Surrogate-model predictions

Task: estimate the ML-estimated r2SCAN+rVV10 result for Fm3̄m K₂O(111)/Fm3̄m KF(100).
Answer: separation work 0.27 J m⁻²

Q: What does ML-estimated r2SCAN+rVV10 give for a CuPd(110)/CdF₂(110) (fluorite structure) stack (remark: this method failed a lab check: a work of adhesion's change between two substrates)?
A: The ideal work of separation (W_sep) is 1.2 J m⁻².

Task: estimate the ML-estimated r2SCAN+rVV10 result for P4₂/nmc HfO₂(001)/I4/mmm Rb₂HgO₂(001).
Answer: separation work 0.29 J m⁻²

Q: What does ML-estimated r2SCAN+rVV10 give for P4₂/mnm CoGa₃(111)/Pa3̄ RuTe₂(111) (remark: this method failed a lab check: work of separation)?
A: The separation work is 2.02 J m⁻².

Task: estimate the ML-estimated r2SCAN+rVV10 result for Pm3̄m TmIn₃(100)/Fm3̄m Co₂FeSi(100).
Answer: separation work 3.25 J m⁻²

Task: estimate the ML-estimated r2SCAN+rVV10 result for I4/mmm TiGa3(101) on Fm-3m Pb(110).
Answer: separation work 1.6 J m⁻²

Task: estimate the ML-estimated r2SCAN+rVV10 result for R3̄m RbTmS₂(101̄4)/I4̄2d AgGaTe₂(110).
Answer: separation work 0.51 J m⁻²

Q: What does ML-estimated r2SCAN+rVV10 give for Cu(001) on PtSi(011) (MnP structure) (remark: this method has passed no lab check, and failed one on pairs that react)?
A: The ideal work of separation (W_sep) is 2.88 J m⁻².